Neural-network predictions for known or invented materials:

formula; space group; case; method; remark; result
CaLaCuTeSe2; Cmcm, No. 63; -; ML-r2SCAN+rVV10; -; m_e* 0.81 mₑ
amorphous Ti51Si29Nb20 oxide; -; -; ML-r2SCAN with HSE06's shift; "a learned potential made the glass; this method failed a lab check"; estimated E_g (Tauc) 4.27 eV
SnSi13C14; Pmm2, No. 25; -; ML-r2SCAN+rVV10; -; estimated band gap E_g 1.51 eV
Sr3Sc on amorphous Al2O3; -; -; ML-r2SCAN; "a learned potential made the glass; this method failed a lab check"; Φ_m,eff 3.27 eV
UReB4; Cmmm, No. 65; -; ML-r2SCAN; -; enthalpy of formation -0.57 eV atom⁻¹
GeCr4Se8(110) surface; F-43m, No. 216; -; ML-r2SCAN+rVV10; -; WF 5.31 eV
Sr3GeO5; P-43m, No. 215; -; ML-DD-r2SCANH with spin-orbit coupling; -; estimated band gap E_g 5.33 eV
Al6Fe6Ni18Rh2O39; P-31m, No. 162; -; ML-r2SCAN+U; -; m_e* 11.3 mₑ
junction between Ge and Ge0.5Si0.5, pseudomorphic on Si0.75Ge0.25(001); -; -; ML-HSE06 + spin-orbit coupling; this method failed a lab check; valence band lineup (Ge measured from Si0.5Ge0.5) 0.54 eV
Bi2MgO4; Cmce, No. 64; -; ML-r2SCAN; without LO-TO splitting; maximum zone-center phonon frequency (no LO-TO splitting) 638 cm⁻¹
K3OCl; Pm-3m, No. 221; -; ML-r2SCAN+rVV10; -; m_e* 0.44 mₑ
a-Al0.89Ca0.11O0.723N0.482; -; -; ML-r2SCAN+rVV10; a learned potential made the glass; mass density 3.03 g cm⁻³
AlF3(100) surface; Pm-3m, No. 221; from the bulk band edges; ML-HSE06; -; ionization potential (IP) 12.06 eV
MgHg2CdTe4; I-42m, No. 121; Ce_Cd defect; ML-DD-RSH-CAM; further charges may be stable; ε(+1/0) − E_v 1.34 eV
K4RbNaLi2Si2O8; P-1, No. 2; -; ML-r2SCANh; -; estimated band gap E_g 5.37 eV
Cs2CuBi; P3; -; ML-r2SCAN+rVV10; -; enthalpy of formation -0.29 eV atom⁻¹
W; P63/mmc, No. 194; dilute-limit Mg incorporation; ML-r2SCAN; -; heat of solution ΔH_sol from the pure element 1.64 eV
Sn4Sb2Te(01-18) surface; R-3m, No. 166; -; ML-RPBE; -; ΔE_H (RPBE) 0.33 eV
MnZn2P2; P-4m2, No. 115; T = 300 K; ML-r2SCAN+rVV10; -; κ_L (isotopically pure) 4.1 W m-1 K-1
PbHfO3/Sr0.5Ca0.5Hf0.75Sn0.25O3 on SrZr0.75Ti0.25O3(001); -; -; an ML model of a dielectric-dependent hybrid + spin-orbit coupling; this method failed a lab check; conduction band lineup (Sr0.5Ca0.5Hf0.75Sn0.25O3 measured from PbHfO3) 2.03 eV
junction between Ga0.75Al0.25P and In0.3125Ga0.6875As0.125P0.875, pseudomorphic on ZnSe(110); -; -; ML-HSE06 + spin-orbit coupling; this method failed a lab check; conduction band lineup (In0.3125Ga0.6875As0.125P0.875 measured from Al0.25Ga0.75P) 0.05 eV
AgRh/a-ZrO2 interface; -; -; ML-r2SCAN; a learned potential made the glass; unrelaxed interfacial separation energy per unit area 0.66 J m⁻²
Ta2O2(SeO4); Cmcm; -; ML-r2SCAN+U; -; estimated band gap E_g 2.37 eV
C14H8Cl2N2O4; P-1, No. 2; -; ML-r2SCAN+rVV10; -; estimated band gap E_g 2.37 eV
helvite (Be3Mn4Si3O12S); -; -; ML-r2SCAN+U; -; effective mass (holes) 15.2 mₑ
TaB2(0001) deposited on SrZn2As2(0001); -; -; ML-r2SCAN+rVV10 with HSE06 band edges; this method failed a lab check; E_c − E_F at the interface 0.37 eV
Ca3Cu8Ga; R3m; -; ML-PBEsol + spin-orbit coupling; -; ρ(300 K) 30.6 micro-ohm cm
C7H14AgF3O3S4Si; P21; -; ML-r2SCAN+rVV10; -; enthalpy of formation -0.59 eV atom⁻¹
a-Si0.53B0.25Ca0.15Al0.07O0.742N0.632; -; -; ML-r2SCAN+rVV10; a learned potential made the glass; formation energy relative to the pure elements -2.06 eV atom⁻¹
junction between AlSb and Ga0.875Al0.125Sb, pseudomorphic on InP(110); -; -; ML-HSE06 + spin-orbit coupling; this method failed a lab check; conduction band lineup (Al0.125Ga0.875Sb measured from AlSb) 0.05 eV
amorphous Ti58As20In15Al7 oxide; -; -; ML-r2SCAN+rVV10; a learned potential made the glass; modulus of elasticity in tension 102 GPa
amorphous 28.1Al2O3-56.1SiO2-8.6Ga2O3-7.2P2O5 (mol%); -; -; ML-r2SCAN+rVV10; a learned potential made the glass; modulus of elasticity in tension 82 GPa